La₀.₅Bi₀.₅LuO₃/Sr₀.₅Pb₀.₅HfO₃ interface (substrate: Y₀.₅Bi₀.₅Ga₀.₇₅Lu₀.₂₅O₃(001)) by an ML model of a dielectric-dependent hybrid with spin–orbit coupling (remark: this method failed a lab check) -> valence-band offset (La₀.₅Bi₀.₅LuO₃ minus Sr₀.₅Pb₀.₅HfO₃) 0.2 eV
β-Al0.25In0.25Ga1.5O3/β-Al0.5Ga1.5O3 on β-AlIn0.25Ga0.75O3(010) by an ML model of a dielectric-dependent hybrid with spin–orbit coupling (remark: this method failed a lab check) -> valence-band offset (β-Al₀.₂₅In₀.₂₅Ga₁.₅O₃ minus β-Al₀.₅Ga₁.₅O₃) 0.0 eV
β-Al₀.₅Ga₁.₅O₃/β-Al₁.₅In₀.₅O₃ interface (substrate: β-Al₀.₂₅In₀.₂₅Ga₁.₅O₃(2̄01)) by an ML model of a dielectric-dependent hybrid with spin–orbit coupling (remark: this method failed a lab check) -> valence-band offset (β-Al₀.₅Ga₁.₅O₃ minus β-Al₁.₅In₀.₅O₃) 0.1 eV
K₀.₅Ag₀.₅NbO₃/Y₀.₅Bi₀.₅ScO₃ interface (substrate: GdScO₃(001)) by an ML model of a dielectric-dependent hybrid with spin–orbit coupling (remark: this method failed a lab check) -> valence-band offset (K₀.₅Ag₀.₅NbO₃ minus Y₀.₅Bi₀.₅ScO₃) -0.6 eV
β-In₀.₂₅Ga₁.₇₅O₃/β-Lu₁.₂₅Sc₀.₂₅Ga₀.₅Te₃ interface (substrate: β-Al₀.₂₅Ga₁.₇₅O₃(010)) by an ML model of a dielectric-dependent hybrid with spin–orbit coupling (remark: this method failed a lab check) -> valence-band offset (β-In₀.₂₅Ga₁.₇₅O₃ minus β-Lu₁.₂₅Sc₀.₂₅Ga₀.₅Te₃) -0.9 eV
Sr0.5Ca0.5SnO3/PbHf0.25Ti0.75O3 on KTaO3(001) by an ML model of a dielectric-dependent hybrid with spin–orbit coupling (remark: this method failed a lab check) -> valence-band offset (Sr₀.₅Ca₀.₅SnO₃ minus PbHf₀.₂₅Ti₀.₇₅O₃) -1.7 eV
Ba₀.₅Pb₀.₅Hf₀.₇₅Sn₀.₂₅O₃/LaScO₃ interface (substrate: SrSnO₃(001)) by an ML model of a dielectric-dependent hybrid with spin–orbit coupling (remark: this method failed a lab check) -> valence-band offset (Ba₀.₅Pb₀.₅Hf₀.₇₅Sn₀.₂₅O₃ minus LaScO₃) 0.3 eV
KTa₀.₅Nb₀.₅O₃/PbSnO₃ interface (substrate: PbHfO₃(001)) by an ML model of a dielectric-dependent hybrid with spin–orbit coupling (remark: this method failed a lab check) -> valence-band offset (KTa₀.₅Nb₀.₅O₃ minus PbSnO₃) -0.2 eV
BiGaO₃/NaSbO₃ interface (substrate: NaTa₀.₂₅Nb₀.₇₅O₃(001)) by an ML model of a dielectric-dependent hybrid with spin–orbit coupling (remark: this method failed a lab check) -> valence-band offset (BiGaO₃ minus NaSbO₃) 1.8 eV
K0.5Ag0.5TaO3/CaTiO3 on NaTa0.25Nb0.75O3(001) by an ML model of a dielectric-dependent hybrid with spin–orbit coupling (remark: this method failed a lab check) -> valence-band offset (K₀.₅Ag₀.₅TaO₃ minus CaTiO₃) 0.3 eV
Sr₀.₅Pb₀.₅SnO₃/AgNbO₃ interface (substrate: NaTa₀.₂₅Nb₀.₇₅O₃(001)) by an ML model of a dielectric-dependent hybrid with spin–orbit coupling (remark: this method failed a lab check) -> valence-band offset (Sr₀.₅Pb₀.₅SnO₃ minus AgNbO₃) -0.1 eV
β-Al₀.₂₅In₀.₂₅Ga₁.₅O₃/β-Al₀.₅Ga₁.₅O₃ interface (substrate: β-Al₁.₂₅Ga₀.₇₅O₃(2̄01)) by an ML model of a dielectric-dependent hybrid with spin–orbit coupling (remark: this method failed a lab check) -> valence-band offset (β-Al₀.₂₅In₀.₂₅Ga₁.₅O₃ minus β-Al₀.₅Ga₁.₅O₃) 0.2 eV
BaTiO3/PbTi0.75Ge0.25O3 on SrTiO3(001) by an ML model of a dielectric-dependent hybrid with spin–orbit coupling (remark: this method failed a lab check) -> valence-band offset (BaTiO₃ minus PbTi₀.₇₅Ge₀.₂₅O₃) -0.8 eV
SrTiO₃/K₀.₅Ag₀.₅Ta₀.₇₅Nb₀.₂₅O₃ interface (substrate: La₀.₅Y₀.₅ScO₃(001)) by an ML model of a dielectric-dependent hybrid with spin–orbit coupling (remark: this method failed a lab check) -> valence-band offset (SrTiO₃ minus K₀.₅Ag₀.₅Ta₀.₇₅Nb₀.₂₅O₃) 0.1 eV
BaZrO₃/Ba₀.₅Ca₀.₅Zr₀.₂₅Hf₀.₇₅O₃ interface (substrate: BaHf₀.₂₅Sn₀.₇₅O₃(001)) by an ML model of a dielectric-dependent hybrid with spin–orbit coupling (remark: this method failed a lab check) -> valence-band offset (BaZrO₃ minus Ba₀.₅Ca₀.₅Zr₀.₂₅Hf₀.₇₅O₃) 0.1 eV
K₀.₅Ag₀.₅TaO₃/SrSnO₃ interface (substrate: SrHfO₃(001)) by an ML model of a dielectric-dependent hybrid with spin–orbit coupling (remark: this method failed a lab check) -> valence-band offset (K₀.₅Ag₀.₅TaO₃ minus SrSnO₃) 0.8 eV
Ca0.5Pb0.5HfO3/KTa0.25Nb0.75O3 on PrScO3(001) by an ML model of a dielectric-dependent hybrid with spin–orbit coupling (remark: this method failed a lab check) -> valence-band offset (Ca₀.₅Pb₀.₅HfO₃ minus KTa₀.₂₅Nb₀.₇₅O₃) 0.9 eV
BiAl₀.₇₅Ga₀.₂₅O₃/SrZrO₃ interface (substrate: AgTaO₃(001)) by an ML model of a dielectric-dependent hybrid with spin–orbit coupling (remark: this method failed a lab check) -> valence-band offset (BiAl₀.₇₅Ga₀.₂₅O₃ minus SrZrO₃) 1.1 eV
PbHf0.25Sn0.75O3/YInO3 on SrTiO3(001) by an ML model of a dielectric-dependent hybrid with spin–orbit coupling (remark: this method failed a lab check) -> valence-band offset (PbHf₀.₂₅Sn₀.₇₅O₃ minus YInO₃) 0.5 eV
K0.5Ag0.5NbO3/YInO3 on PrScO3(001) by an ML model of a dielectric-dependent hybrid with spin–orbit coupling (remark: this method failed a lab check) -> valence-band offset (K₀.₅Ag₀.₅NbO₃ minus YInO₃) 0.3 eV
β-Al0.75In0.5Ga0.75O3/β-Al1.5Ga0.5O3 on β-Al0.5Ga1.5O3(001) by an ML model of a dielectric-dependent hybrid with spin–orbit coupling (remark: this method failed a lab check) -> valence-band offset (β-Al₀.₇₅In₀.₅Ga₀.₇₅O₃ minus β-Al₁.₅Ga₀.₅O₃) 0.5 eV
LaInO₃/BaZrO₃ interface (substrate: SrSn₀.₅Ti₀.₅O₃(001)) by an ML model of a dielectric-dependent hybrid with spin–orbit coupling (remark: this method failed a lab check) -> valence-band offset (LaInO₃ minus BaZrO₃) 0.6 eV
Ba₀.₅Sr₀.₅Ti₀.₅Ge₀.₅O₃/AgTaO₃ interface (substrate: SrTiO₃(001)) by an ML model of a dielectric-dependent hybrid with spin–orbit coupling (remark: this method failed a lab check) -> valence-band offset (Ba₀.₅Sr₀.₅Ti₀.₅Ge₀.₅O₃ minus AgTaO₃) -0.5 eV
LaScO3/SrHfO3 on K0.5Ag0.5TaO3(001) by an ML model of a dielectric-dependent hybrid with spin–orbit coupling (remark: this method failed a lab check) -> valence-band offset (LaScO₃ minus SrHfO₃) 0.5 eV
NaSbO3/CaSnO3 on AgNbO3(001) by an ML model of a dielectric-dependent hybrid with spin–orbit coupling (remark: this method failed a lab check) -> valence-band offset (NaSbO₃ minus CaSnO₃) 0.0 eV
BaSn₀.₂₅Ti₀.₇₅O₃/BaTiO₃ interface (substrate: YLuO₃(001)) by an ML model of a dielectric-dependent hybrid with spin–orbit coupling (remark: this method failed a lab check) -> valence-band offset (BaSn₀.₂₅Ti₀.₇₅O₃ minus BaTiO₃) -0.3 eV
CaSnO₃/YSc₀.₂₅In₀.₇₅O₃ interface (substrate: KNbO₃(001)) by an ML model of a dielectric-dependent hybrid with spin–orbit coupling (remark: this method failed a lab check) -> valence-band offset (CaSnO₃ minus YSc₀.₂₅In₀.₇₅O₃) -0.9 eV
β-Al₀.₇₅Ga₁.₂₅O₃/β-AlGaO₃ interface (substrate: β-Al₀.₅Ga₁.₅O₃(010)) by an ML model of a dielectric-dependent hybrid with spin–orbit coupling (remark: this method failed a lab check) -> valence-band offset (β-Al₀.₇₅Ga₁.₂₅O₃ minus β-AlGaO₃) 0.0 eV
β-Ga₂O₃/β-Al₀.₂₅In₀.₅Ga₁.₂₅O₃ interface (substrate: β-Al₀.₇₅In₀.₂₅GaO₃(2̄01)) by an ML model of a dielectric-dependent hybrid with spin–orbit coupling (remark: this method failed a lab check) -> valence-band offset (β-Ga₂O₃ minus β-Al₀.₂₅In₀.₅Ga₁.₂₅O₃) -0.4 eV
β-Al₁.₂₅In₀.₂₅Ga₀.₅O₃/β-In₀.₅Ga₁.₅O₃ interface (substrate: β-Al₀.₂₅Ga₁.₇₅O₃(010)) by an ML model of a dielectric-dependent hybrid with spin–orbit coupling (remark: this method failed a lab check) -> valence-band offset (β-Al₁.₂₅In₀.₂₅Ga₀.₅O₃ minus β-In₀.₅Ga₁.₅O₃) -0.2 eV
β-Al₀.₂₅In₀.₂₅Ga₁.₅O₃/β-AlIn₀.₂₅Ga₀.₇₅O₃ interface (substrate: β-In₀.₂₅Ga₁.₇₅O₃(010)) by an ML model of a dielectric-dependent hybrid with spin–orbit coupling (remark: this method failed a lab check) -> valence-band offset (β-Al₀.₂₅In₀.₂₅Ga₁.₅O₃ minus β-AlIn₀.₂₅Ga₀.₇₅O₃) 0.1 eV
PbSn₀.₂₅Ti₀.₇₅O₃/Ba₀.₅Pb₀.₅Zr₀.₅Sn₀.₅O₃ interface (substrate: SrTiO₃(001)) by an ML model of a dielectric-dependent hybrid with spin–orbit coupling (remark: this method failed a lab check) -> valence-band offset (PbSn₀.₂₅Ti₀.₇₅O₃ minus Ba₀.₅Pb₀.₅Zr₀.₅Sn₀.₅O₃) 0.6 eV